These calculated values have been blurred a little, so none is exact.

Here the migration energy in the (0 0 1) plane for V_{La}-mediated Ca_{La} diffusion in hexagonal lanthanum oxide (-4 charge state) (remark: The guest and the vacancy have formal charges of one sign, so they may repel, and be kept together only by the definition) is given by approximate hybrid DFT (HSE06) as 1.5 eV.
Q: What is the approximate DFT (r2SCAN) upper bound for the barrier height of long-range 3-D migration for interstitial Au diffusion in θ-alumina (+1 charge state)? A: about 3.30 eV.
Our approximate DFT (r2SCAN) estimate of the energy at the top of the highest solute-atom jump for V_{Ni}-mediated Ge_{Ni} diffusion in nickel is about 0.77 eV.
With the approximate PBE0 functional, the metastable E(6+/5+) - E_VBM for a C atom occupying an O lattice site (CO) in rutile tin dioxide (P4_2/mnm) (remark: C_O(+6) may not be converged; the host may rearrange around C_O(+6)) works out to about 2.0 eV.
If you need the W_sep (unrelaxed) for the crystalline Mo3Tl–amorphous HfO2 interface, interfacial oxygen 7 nm⁻² (remark: a learned potential made the glass), approximate DFT (r2SCAN) gives about 1.75 J m⁻².
Checked the approximate DFT (r2SCAN) migration barrier height along [0 0 1] for Al migration by the interstitial mechanism in Si3N4 (P63/m, β-phase, charge +3) and got about 0.4 eV.
Approximate r2SCAN+rVV10 with HSE06 band edges valence band step from BiOCl to MoSSe for 1L-BiOCl/1L-MoSSe (remark: this method failed a lab check: barrier for holes): about 3.5 eV.
In the case of 1L-MgAl2S4/1L-BiBrTe, the conduction band step from BiBrTe to MgAl2S4 from approximate r2SCAN+rVV10 with HSE06 band edges is 1.66 eV.
For cubic Ca(110)/C15 ScNi2(110), we find the approximate r2SCAN+rVV10 work of separation to be about 3.0 J m⁻².
